ML-r²SCAN gives Al3Ir2Pt (No. 194) a lightness in the CIE L*a*b* color space of 76.6.

ML-r²SCAN gives Cu9Ga8Ni3PdPt27 (No. 123) a lightness in the CIE L*a*b* color space of 83.0.

ML-r2SCAN+rVV10 gives CaCdPo3 (No. 12) a lightness in the CIE L*a*b* color space of 69.1.

ML-r²SCAN predicts that Ir4Mg4Y3 (No. 71) has a lightness in the CIE L*a*b* color space of 81.4.

ML-r²SCAN predicts that As2CHf6 (No. 136) has a lightness in the CIE L*a*b* color space of 75.0.

ML-r²SCAN gives AlAs2Au3Sc6 (No. 12) a lightness in the CIE L*a*b* color space of 71.7.

ML-r²SCAN gives Cd2Ir3Mg3Rh3Sc (No. 156) a lightness in the CIE L*a*b* color space of 80.1.

ML-r²SCAN gives HfScPt6 (P4/mmm) a lightness in the CIE L*a*b* color space of 81.0.

ML-r²SCAN gives Pd2Sc3Si3 (No. 63) a lightness in the CIE L*a*b* color space of 74.3.

ML-r²SCAN gives GaNbNi4 (No. 12) a lightness in the CIE L*a*b* color space of 78.2.

ML-r²SCAN gives LaZn3 (No. 63) a lightness in the CIE L*a*b* color space of 82.8.

ML-r²SCAN gives AsCo3Ge2 (No. 10) a lightness in the CIE L*a*b* color space of 74.2.

ML-r²SCAN gives Gd5PSn3 (No. 193) a lightness in the CIE L*a*b* color space of 73.5.

ML-r²SCAN predicts that HfGaMnOs (P21/m) has a lightness in the CIE L*a*b* color space of 76.5.

ML-r²SCAN predicts that Te2Rh4ZnGe3 (P-4m2) has a lightness in the CIE L*a*b* color space of 76.0.

ML-r²SCAN predicts that Ga24Pd9Pt2Ta4 (No. 107) has a lightness in the CIE L*a*b* color space of 80.3.

ML-r2SCAN+rVV10 predicts that GePb3Pt (No. 136) has a lightness in the CIE L*a*b* color space of 85.3.

ML-r²SCAN gives CuLa2Zn6 (No. 225) a lightness in the CIE L*a*b* color space of 84.8.

ML-r²SCAN predicts that BiInPd2Sc4 (No. 71) has a lightness in the CIE L*a*b* color space of 70.6.

ML-r²SCAN predicts that B4CoZr (No. 55) has a lightness in the CIE L*a*b* color space of 73.1.

ML-r²SCAN predicts that Ca5Mg4 (No. 12) has a lightness in the CIE L*a*b* color space of 88.8.

ML-r²SCAN predicts that Ca2Pt4AgSi3 (P-4m2) has a lightness in the CIE L*a*b* color space of 79.7.

ML-r²SCAN gives As8Pt2Rh (No. 12) a lightness in the CIE L*a*b* color space of 76.3.

ML-r2SCAN+rVV10 gives As11Sn (No. 156) a lightness in the CIE L*a*b* color space of 77.7.

ML-r²SCAN gives rocksalt yttrium monoxide a lightness in the CIE L*a*b* color space of 93.7.

ML-r²SCAN gives Ga4IrPt3Rh4Ru12Sc2 (No. 41) a lightness in the CIE L*a*b* color space of 84.7.

ML-r²SCAN gives Al3CoCu2ScTi2 (No. 38) a lightness in the CIE L*a*b* color space of 78.0.

ML-r²SCAN predicts that Al11Cr4Ga6Zr5 (No. 71) has a lightness in the CIE L*a*b* color space of 78.3.

ML-r²SCAN predicts that Zr8ScNb3Ga2C7 (Pm) has a lightness in the CIE L*a*b* color space of 73.8.

ML-r²SCAN predicts that La3Pd2ScY (No. 2) has a lightness in the CIE L*a*b* color space of 81.5.

ML-r²SCAN gives BBa2IrRu3Sb (No. 63) a lightness in the CIE L*a*b* color space of 72.0.

ML-r²SCAN predicts that Ag3Mn (No. 139) has a lightness in the CIE L*a*b* color space of 84.1.